ML-r²SCAN+rVV10 with HSE06 band edges gives cubic InSb(110) covered by cubic BaF2(110) a valence offset (film less substrate) of -5.5 eV.
ML-r²SCAN+rVV10 with HSE06 band edges predicts that cubic ZnRh2O4(110) covered by orthorhombic BaAu2P4(001), coincidence cell 2 has a valence offset (film less substrate) of 1.0 eV.
ML-r²SCAN+rVV10 with HSE06 band edges gives trigonal BaMg2Bi2(10-11) covered by tetragonal LiOH(001) a valence offset (film less substrate) of -5.1 eV.
ML-r²SCAN+rVV10 with HSE06 band edges predicts that Pmc21 ScAlN2(110) [wurtzite (10-10)] on I4/mmm Ba2ZrO4(001) has a valence offset (film less substrate) of 1.6 eV.
ML-r²SCAN+rVV10 with HSE06 band edges predicts that orthorhombic GeSe(100) covered by orthorhombic PbZrO3(001) has a valence offset (film less substrate) of -2.0 eV.
ML-r²SCAN+rVV10 with HSE06 band edges predicts that P4mm BaTiO3(100) on I-42d CuGaSe2(101) has a valence offset (film less substrate) of -2.1 eV.
ML-r²SCAN+rVV10 with HSE06 band edges gives cubic Ba2MgWO6(111) covered by cubic Mg2Si(111) a valence offset (film less substrate) of 4.0 eV.
ML-r²SCAN+rVV10 with HSE06 band edges gives tetragonal CuAlS2(101) covered by hexagonal MoTe2(0001) a valence offset (film less substrate) of 0.7 eV.
ML-r²SCAN+rVV10 with HSE06 band edges predicts that cubic Rb2S(110) covered by cubic CsH(100) has a valence offset (film less substrate) of 0.0 eV.
ML-r²SCAN+rVV10 with HSE06 band edges predicts that TiO2(100) (P4_2/mnm) covered by orthorhombic BaMgF4(010) has a valence offset (film less substrate) of -2.3 eV.
ML-r²SCAN+rVV10 with HSE06 band edges predicts that cubic Ge(100) covered by tetragonal InGaSb2(100) [zincblende (110)], coincidence cell 3 has a valence offset (film less substrate) of -0.2 eV.
ML-r²SCAN+rVV10 with HSE06 band edges gives TiO2(112) (I4_1/amd) covered by cubic K2Te(111) a valence offset (film less substrate) of 3.2 eV.